Task: estimate the ML-r2SCAN and r2SCAN+rVV10 result for CsBa₂SnSe₄Cl [I4/mcm].
Answer: electronic permittivity 4.79

Task: estimate the ML-DFT-r2SCAN result for AcHfO₂N [Pc].
Answer: electronic permittivity by r2SCAN 5.63

Q: What does ML-DFT-r2SCAN give for K₂SnAs₂O₆ [P-3m1]?
A: The electronic permittivity is 3.20.

Task: estimate the ML-r2SCAN+U and HSE06 result for Cu₂WTcO₆ [Cm].
Answer: electronic permittivity 6.70

Q: What does ML-r2SCAN and r2SCAN+rVV10 give for ZnGa₂Te₂S₂ [C2]?
A: The electronic permittivity is 7.34.

Q: What does ML-DFT-r2SCAN give for Cs₃Y(BO₃)₂ [P-3m1]?
A: The electronic permittivity is 2.96.

Q: What does ML-DFT-HSE06 give for Ba2SrAu2Al2O5 [P1]?
A: The electronic permittivity is 4.99.

Task: estimate the ML-B3LYP result for CaZn₂O₃ [Cc].
Answer: electronic permittivity 3.40

Q: What does ML-r2SCAN and r2SCAN+rVV10 give for NaBaN [P-62m]?
A: The electronic permittivity is 6.86.

Q: What does ML-DFT-r2SCAN give for Ag₂MgGeSe₂S₂ [Pmn2₁]?
A: The electronic permittivity is 6.24.

Q: What does ML-DFT-r2SCAN give for LaTiTaO₆ [P312]?
A: The electronic permittivity is 4.58.

Task: estimate the ML-HSE06, on the structure from r2SCAN+rVV10 result for BaSe [Fm-3m].
Answer: electronic permittivity in HSE06 4.68

Q: What does ML-DFT-HSE06 give for BaNd2HgS5 [I4/mcm]?
A: The electronic permittivity is 6.58.

Q: What does ML-DFT-r2SCAN give for Zr₂RhIrBi₂ [Pm]?
A: The electronic permittivity is 17.8.

Task: estimate the ML-DFT-r2SCAN result for Li₂PdF₄ [P2₁/c].
Answer: electronic permittivity 2.64

Task: estimate the ML-DFT-HSE06 result for LiCdPO₄ [P-42₁m].
Answer: electronic permittivity 2.79

Q: What does ML-DFT-r2SCAN give for ScAlZn₂Ga₂O₈ [Imma]?
A: The electronic permittivity is 3.81.

Q: What does ML-DFT-HSE06 give for Ag₃As₃TiS₈ [R-3m]?
A: The electronic permittivity is 15.4.

Task: estimate the ML-DFT-HSE06 result for Li₂SiSe₂S [P1].
Answer: electronic permittivity 4.29

Task: estimate the ML-DFT-r2SCAN result for Sr₃ThHf₂N₆ [C2/m].
Answer: electronic permittivity 8.2

Q: What does ML-DFT-r2SCAN give for MgCdSe2 [I-42d]?
A: The electronic permittivity is 5.14.

Q: What does ML-DFT-HSE06 give for Pb₃(IO₃)₂Cl₄ [C2/c]?
A: The electronic permittivity is 4.18.

Q: What does ML-DFT-r2SCAN give for NaPdGaO₄ [Pm]?
A: The electronic permittivity by r2SCAN is 5.65.

Task: estimate the ML-DFT-r2SCAN result for Cs2Mg9TaSbTe3O24 [P-1].
Answer: electronic permittivity by r2SCAN 3.05

Q: What does ML-r2SCAN+U and HSE06 give for GdScMn₂O₇ [I4/m]?
A: The electronic permittivity is 5.87.

Q: What does ML-HSE06, on the structure from r2SCAN+U give for Cu₃MnScHfO₆ [P6₃22]?
A: The electronic permittivity is 4.64.

Task: estimate the ML-DFT-HSE06 result for SrMnSiO₅ [Cmce].
Answer: electronic permittivity 4.32

Q: What does ML-DFT-r2SCAN give for Pb₂I₃ [P-3m1]?
A: The electronic permittivity by r2SCAN is 6.27.

Q: What does ML-DFT-r2SCAN give for Sr₁₅BeIn₁₆O₄₀ [P1]?
A: The electronic permittivity is 3.97.

Task: estimate the ML-DFT-PBEsol result for Mg₉Sb₂PN₃ [P4/mmm].
Answer: electronic permittivity 10.6

Q: What does ML-DFT-HSE06 give for Sc₆WO₁₂ [R-3]?
A: The electronic permittivity is 4.39.

Task: estimate the ML-DFT-r2SCAN result for Ba2LaBiO6 [C2/m].
Answer: electronic permittivity by r2SCAN 4.41